Surrogate-model predictions for possibly hypothetical materials:

YZn<sub>2</sub>Si (P4/mmm) by ML-r2SCAN meta-GGA → RMS Fermi velocity 9 ×10⁵ m/s
Ti<sub>8</sub>Ru<sub>13</sub>Ge<sub>7</sub> (Cm) by ML-r2SCAN meta-GGA → magnitude of the spin polarisation P at the Fermi energy 7 %